Estimates from a network trained on simulations (not first-principles results).

When orthorhombic In2GaAs3 in Cmc2_1 is calculated with ML-r2SCAN+rVV10, the static permittivity is 15.2.

We ran ML-r2SCAN+rVV10 with HSE06 band edges on InGaP2 (001) [zincblende (100)] on BaAu2P4 (111) and found that its valence offset (film less substrate) is -0.30 eV.

When Na3Sb (0001) on ThO2 (111), lattice match 2 is calculated with ML-r2SCAN+rVV10 with HSE06 band edges, the valence offset (film less substrate) is 3.86 eV.

When Cs5Ca2NpSc2Te2Se8 in Cm is calculated with ML-r2SCAN+rVV10, the shear modulus is 16.4 GPa.

We ran ML-HSE on rhombohedral MgScCuSnSe3S in R3 and found that its predicted band gap is 1.87 eV.

When the Hg0.6875Cd0.0625Mg0.25S0.875Se0.125–AlAs heterointerface on a (001) Si substrate is calculated with ML-HSE06 with spin–orbit coupling (remark: this method failed a lab check), the electron barrier from the first layer into the second is 1.08 eV.

When amorphous Al2O3/La2O3-doped Y2O3 (10 mol% Al2O3 and 4 mol% La2O3) is calculated with ML-r2SCAN+rVV10 (remark: a learned potential made the glass), the Young's modulus is 111 GPa.

When BaTe2 (101) on tetragonal PbTiO3 (100) is calculated with ML-r2SCAN+rVV10 with HSE06 band edges, the valence offset (film less substrate) is 2.19 eV.

When rhombohedral BaNiCu2 (10-11) in R3m is calculated with ML-r²SCAN, the adsorption energy of F by r2SCAN is -2.41 eV.

When monoclinic Cu3GaO3 in C2/m is calculated with ML-HSE, the predicted band gap is 1.27 eV.

We ran ML-r²SCAN on monoclinic SrSb2B4O12 (40-1) in C2/c and found that its surface energy is 0.93 J/m2.

When crystalline OsPt/a-HfO2, with 7 interfacial O atoms per nm² is calculated with ML-r²SCAN (remark: a learned potential made the glass), the unrelaxed work of separation is 1.82 J/m².